# Output of a DFT surrogate for known or invented materials

Ca2V3Si4 in Pnma, (011) surface; ML-DFT-r2SCAN; E_vac − E_F: 3.3 eV
Al₂AgY in R-3m; ML-DFT-r2SCAN; estimated energy gap: 0.0 eV
strontium hafnate/calcium stannate interface, pseudomorphic on BiScO₃(001); an ML model of a dielectric-dependent hybrid + SOC (remark: this method failed a lab check); hole barrier from SrHfO₃ into CaSnO₃: 0.2 eV
amorphous boron lanthanum silicon yttrium oxide (B₀.₄₁La₀.₂₈Si₀.₂₃Y₀.₀₈O₁.₆₁₅); ML-DFT-r2SCAN (remark: a learned potential made the glass); static relative permittivity ε_r: 11
(11-1) Sn₂CaBa₂N₂ surface in P2₁/m; ML-DFT-r2SCAN; surface energy: 0.5 J/m2
YMgAlS4 in Imma; ML-DFT-r2SCAN; E_f: -1.7 eV atom⁻¹
ZnMgS (93.75% Zn)/AlGaAs (25% Al) interface, pseudomorphic on GaAs(001); ML-HSE06 + SOC (remark: this method failed a lab check); hole barrier from Zn₀.₉₃₇₅Mg₀.₀₆₂₅S into Al₀.₂₅Ga₀.₇₅As: -1.3 eV
Rh₂Pt₂NiCuZn₂O₁₂ in Amm2; ML-DFT-HSE06; estimated energy gap: 0.0 eV
a-(Ti₀.₆₇Hf₀.₃₃)O₂; ML-DFT-r2SCAN (remark: a learned potential made the glass); static relative permittivity ε_r: 26
Hf2Rh2SbAs in Pm; ML-DFT-r2SCAN; estimated energy gap: 1.0 eV
barium fluoride (110) [Fm-3m] grown on SrGa₄O₇(100) [C2/c], fit 2; ML-r²SCAN+rVV10 with HSE06 band edges; hole barrier from BaF₂ into SrGa₄O₇: -2.6 eV
(101) BiZn₂CuP surface in Immm; ML-r²SCAN+rVV10; surface energy: 0.6 J/m2